Zr$_{2}$Sc$_{6}$ZnSiIr$_{2}$ (space group P1) by ML-r²SCAN -> total DOS at the Fermi energy 0.7 per eV per atom